Machine-learning estimates, not calculations

{"formula": "AlAs", "case": "Sc_Al–Hᵢ", "xc": "ML-predicted HSE", "remark": "shallow levels aren't counted", "(+1/-1) transition level below the conduction band [eV]": 1.05}
{"formula": "rutile SnO₂", "case": "N_O–Cuᵢ", "xc": "ML-estimated HSE", "binding energy of the complex for (N_O–Cuᵢ)[+2] from N_O[0] + Cuᵢ[+2] (positive means attraction) [eV]": 0.41}
{"formula": "4H-SiC", "sg": "P6₃mc, #186", "case": "diffusion of interstitial rhenium, 1+ charge state", "xc": "ML-predicted r²SCAN", "migration barrier [eV]": 3.08}
{"formula": "Si", "case": "S_Si–Cuᵢ", "xc": "surrogate HSE", "binding energy of the complex for neutral defects (positive means attraction) [eV]": 1.14}
{"formula": "corundum (Al₂O₃)", "case": "Se_O–Cᵢ", "xc": "ML-predicted HSE", "binding energy of the complex for (Se_O–Cᵢ)[-1] from Se_O[0] + Cᵢ[-1] (positive means attraction) [eV]": 0.52}
{"formula": "GaN", "case": "Be_Ga–Clᵢ", "xc": "surrogate HSE", "binding energy of the complex for (Be_Ga–Clᵢ)[-1] from Be_Ga[-1] + Clᵢ[0] (positive means attraction) [eV]": 1.11}
{"formula": "alpha-quartz SiO₂", "sg": "P3₂21, #154", "case": "Na_Si–Zr_Si", "xc": "surrogate HSE", "binding energy of the complex for (Na_Si–Zr_Si)[+1] from Na_Si[+1] + Zr_Si[0] (positive means attraction) [eV]": 1.21}
{"formula": "AlN", "sg": "P63mc", "case": "S migration by the interstitial mechanism, wurtzite, charge +2", "xc": "ML-r²SCAN", "migration barrier [eV]": 1.54}
{"formula": "orthorhombic YF₃", "sg": "Pnma, #62", "case": "diffusion of interstitial rhenium, 3+ charge state", "xc": "ML-predicted HSE", "migration barrier [eV]": 2.09}
{"formula": "baddeleyite (ZrO₂)", "case": "Niᵢ–Oᵢ", "xc": "surrogate HSE", "binding energy of the complex for (Niᵢ–Oᵢ)[+2] from Niᵢ[+2] + Oᵢ[0] (positive means attraction) [eV]": 0.28}
{"formula": "rutile TiO2", "sg": "P42/mnm", "case": "Cl on O's site next to interstitial H", "xc": "ML-estimated HSE", "binding energy of the complex for neutral defects (positive means attraction) [eV]": -0.06}
{"formula": "β-Si₃N₄", "sg": "P6₃/m, #176", "case": "vacancy-mediated carbon diffusion on the nitrogen sublattice, neutral charge state", "xc": "surrogate r²SCAN", "migration barrier [eV]": 5}
{"formula": "monoclinic HfO₂", "sg": "P2₁/c, #14", "case": "As_O–Cu_Hf", "xc": "ML-predicted HSE", "binding energy of the complex for (As_O–Cu_Hf)[+4] from As_O[+5] + Cu_Hf[-1] (positive means attraction) [eV]": 4.66}
{"formula": "GaAs", "case": "F_As–Nᵢ", "xc": "ML-estimated HSE", "binding energy of the complex for (F_As–Nᵢ)[-1] from F_As[0] + Nᵢ[-1] (positive means attraction) [eV]": 1.62}
{"formula": "beta-Ga₂O₃", "sg": "C2/m, #12", "case": "Cᵢ–Nᵢ", "xc": "ML-estimated HSE", "binding energy of the complex for Fermi level at the host's own trapped hole's level (positive means attraction) [eV]": -1.1}
{"formula": "c-BN", "case": "C_N–F_N", "xc": "surrogate HSE", "remark": "shallow levels aren't counted", "(+1/0) donor level above the valence band [eV]": 4.22}
{"formula": "MgO", "sg": "Fm-3m", "case": "Ba on Mg's site next to Br on O's site", "xc": "ML-HSE", "remark": "shallow levels aren't counted", "(+1/-1) transition level above the valence band [eV]": 6.23}
{"formula": "La2O3", "sg": "P-3m1", "case": "S migration by the interstitial mechanism, hexagonal, charge 0", "xc": "ML-HSE", "migration barrier [eV]": 0.99}
{"formula": "2H-WSe₂", "case": "Ti_W–Ti_W", "xc": "ML-HSE", "remark": "shallow levels aren't counted", "(0/-1) acceptor level below the conduction band [eV]": 1.35}
{"formula": "Ag", "sg": "Fm-3m", "case": "Mg migration by the vacancy mechanism, fcc, on Ag's site, paired with a vacancy of Ag", "xc": "ML-r²SCAN", "migration barrier [eV]": 0.59}
{"formula": "sinoite (Si₂N₂O)", "case": "Se_N–Hᵢ", "xc": "estimated HSE", "binding energy of the complex for neutral defects (positive means attraction) [eV]": 3.78}
{"formula": "zinc-blende InP", "sg": "F-43m", "case": "Be on In's site next to interstitial Fe", "xc": "ML-predicted HSE", "binding energy of the complex for (Be_In–Feᵢ)[0] from Be_In[-1] + Feᵢ[+1] (positive means attraction) [eV]": 0.67}
{"formula": "GaSb", "case": "vacancy-mediated niobium diffusion on the gallium sublattice, 2+ charge state", "xc": "ML-predicted HSE", "migration barrier [eV]": 1.9}
{"formula": "ordered Hf₀.₅Zr₀.₅O₂", "sg": "Pc, #7", "case": "Crᵢ–Fᵢ, modeled as an ordered alloy", "xc": "ML-estimated HSE", "binding energy of the complex for neutral defects (positive means attraction) [eV]": 3.02}